Estimates, from a fitted model

# ML-estimated elastic constant C12 [gigapascals]
LiPdF3 = 56
Co3Ge = 140
Fe0.03Ni0.97 = 150
Cu0.58In0.12Ge0.009Sn0.291 = 70
Pd0.78Pt0.22 = 190
V0.8Tm0.2C0.88 (Fm-3m, no. 225) = 110
Mn2.03Ge1.97 = 39
Fe0.47Cu0.53 = 110
Cu0.7Te0.3 = 61
F2 = 3.6
Mn0.77As0.23 = 48
Pt0.99Au0.01 (Fm-3m) = 250
Cs2SeBr6 (cesium hexabromoselenate(IV)) = 10
TiNbIn = 120
Y0.1Lu0.9 = 31
Gd6PtO11 = 120
HfC0.8648Ge0.0752 = 110
Ni0.61Mn0.39 (Fm-3m, no. 225) = 110
Cd0.75Zn0.25F2 = 72
Ta0.89W0.11 (Im-3m, no. 229) = 160
Pr21Mn8Bi7O12 = 54
Ga7As4P3 = 51
Li0.25Na0.75Ni0.25Al0.25Co0.5Br2 = 16
Ni2SeO4 = 76